Estimates, from a fitted model

For each compound: ML-estimated bandgap [eV]; ML-estimated electronic dielectric constant
Tm0.9Ho0.1CrO3: 3.22 4.58
As<sub>2</sub>BeSi: 1.70 9.4
Ga<sub>3</sub>Te<sub>2.17</sub>Se<sub>0.83</sub>: 1.56 8.4
Bi<sub>0.51</sub>Sb<sub>1.49</sub>Se<sub>2.73</sub>S<sub>0.27</sub>: 0.99 16.3
GaSb<sub>0.91</sub>As<sub>0.09</sub>: 0.65 14.3
Mg2CdNiO4: 3.12 3.90
DyBr<sub>0.96</sub>Cl<sub>0.04</sub>O: 5.35 4.00
Tl<sub>2</sub>SnSe<sub>2.5</sub>S<sub>0.5</sub>: 1.27 8.8
Ba<sub>2.55</sub>Ca<sub>0.45</sub>SnSb<sub>2</sub>Se<sub>8</sub>: 1.04 8.6
OCo(InN)4: 1.26 7.1
Zn<sub>1.95</sub>Ca<sub>0.05</sub>TaN<sub>3</sub>: 2.59 5.9
IrSe<sub>1.8</sub>Te<sub>0.2</sub>: 0.80 16.0
Au0.63Tl0.37SeClO3: 2.57 3.81
O<sub>3</sub>PrSm: 4.70 4.35
AgSc<sub>3</sub>Se<sub>7</sub>Si: 1.63 7.7
CuCd1.92Hg0.08InSe4: 1.00 7.3
GaCuSe<sub>0.49</sub>S<sub>1.51</sub>: 2.27 6.7
Co<sub>3</sub>K<sub>6</sub>SeSn<sub>4</sub>Te<sub>12</sub>: 0.76 7.7
Cs<sub>3</sub>Nb<sub>8.98</sub>Ta<sub>0.02</sub>Se<sub>4</sub>O<sub>32</sub>: 3.37 4.28
Rb<sub>0.9</sub>Cu<sub>0.1</sub>GeB<sub>3</sub>O<sub>7</sub>: 3.88 2.47
Br<sub>3</sub>I: 1.80 5.4
SmBiO3: 2.85 5.2
Ag0.78Cu1.17Zn1.1Sn0.96Se4: 1.00 8.6
Ba<sub>3</sub>BrInO<sub>4</sub>: 3.66 3.77